Calculated results with some random noise added

Calculations on tungsten replacing hafnium adjacent to calcium replacing hafnium in m-HfO<sub>2</sub> with approximate HSE (remark: the host may rearrange around Ca_Hf–W_Hf(+3); the host may rearrange around Ca_Hf–W_Hf(+2)) yield a (3+/2+) thermodynamic transition level above the valence band edge of 0.45 eV. Calculations on fluorine replacing carbon adjacent to aluminum replacing silicon in 4H-SiC with approximate HSE yield a binding energy of the complex (neutral pair from neutral constituents, energy released on pairing) of 4.06 eV.